Approximate values: calculated results with some random noise added.

According to approximate HSE06, the association energy for Si_Ga• + Zn_Ga′ → (Si_Ga-Zn_Ga)× (> 0 is attractive) for a silicon–zinc defect pair (Si_Ga–Zn_Ga) in CuAu-I ordered GaInAs2 (ordered arrangement of the alloy atoms) equals about 0.49 eV.
Approximate r2SCAN | C on P's site next to Si on In's site in zinc-blende InP (F-43m) | association energy for C_P′ + Si_In• → (C_P-Si_In)× (> 0 is attractive) | about 0.83 eV
With exchange and correlation described by approximate r2SCAN, the association energy for Ca_Al′ + Hf_Al′ → (Ca_Al-Hf_Al)′′ (> 0 is attractive) for a calcium–hafnium defect pair (Ca_Al–Hf_Al) in alpha-Al2O3 (R-3c) is about 0.36 eV.
The approximate r2SCAN number for the association energy for Sr_La′ + V_O× → (Sr_La-V_O)′ (> 0 is attractive) of a strontium–vacancy defect pair (Sr_La–V_O) in rhombohedral perovskite AlLaO3 is about -0.33 eV.
For a carbon–tungsten defect pair (C_O–W_Hf) in monoclinic HfO2 (P21/c) (remark: C_O–W_Hf(+5) has rearranged away from the named sites; C_O–W_Hf can rearrange into a lower defect), the approximate PBE0 association energy for C_O••• + W_Hf•• → (C_O-W_Hf)••••• (> 0 is attractive) is -0.4 eV.
Note that the approximate HSE06 association energy for EF at midgap (> 0 is attractive) for a fluorine–oxygen defect pair (F_i–O_i) in Ge is 0.53 eV.
